Estimated by a model fitted to DFT

a P-62m Pt2Ge(10-10)/P21/m NbSe3(001) junction was studied in ML-predicted r2SCAN+rVV10, where its work of separation W_sep equals 1.16 J/m^2.
Co(0001) on top of CoSi(110) (FeSi structure) was studied in ML-predicted r2SCAN+rVV10 (remark: this method has passed no lab check, and failed one on pairs that react), where its work of separation W_sep equals 3.6 J/m^2.
a Fm-3m Yb(110)/C2/c Ta2O5(100) junction was studied in ML-predicted r2SCAN+rVV10 (remark: this method failed a lab check: work of separation), where its work of separation W_sep equals 1.41 J/m^2.
Within ML-predicted r2SCAN+rVV10, a Pm-3m FeRh(110)/Pm-3m Sc3InN(110) junction is found to have a work of separation W_sep of 2.4 J/m^2.
Within ML-predicted r2SCAN+rVV10, P21/m TaSe3(10-2) on Pm-3m FeNi3(110) is found to have a work of separation W_sep of 2.32 J/m^2.
Within ML-predicted r2SCAN+rVV10, P21/m TaSe3(001) on Pm-3m NbIr3(110) is found to have a work of separation W_sep of 2.47 J/m^2.
a P-6m2 WC(10-11)/Pmn21 Cu2HgSiSe4(010) junction was studied in ML-predicted r2SCAN+rVV10 (remark: this method failed a lab check: work of separation), where its work of separation W_sep equals 1.84 J/m^2.
Within ML-predicted r2SCAN+rVV10, a P-3m1 SrMg2Bi2(0001)/C2/m As2Te3(001) junction is found to have a work of separation W_sep of 0.47 J/m^2.
a P21/m TaS3(10-2)/Fm-3m PbTe(100) junction was studied in ML-predicted r2SCAN+rVV10 (remark: this method failed a lab check: work of separation), where its work of separation W_sep equals 0.23 J/m^2.
Within ML-predicted r2SCAN+rVV10, Fm-3m LuS(100) on F-43m BeSe(100) (remark: this method failed a lab check: work of separation) is found to have a work of separation W_sep of 1.17 J/m^2.
Within ML-predicted r2SCAN+rVV10, a P6/mmm LaGa2(0001)/P63/mmc Er(0001) junction is found to have a work of separation W_sep of 3.08 J/m^2.
an I4/mmm Gd2BiO2(001)/Pnma Ir2Si(010) junction was studied in ML-predicted r2SCAN+rVV10, where its work of separation W_sep equals 3.37 J/m^2.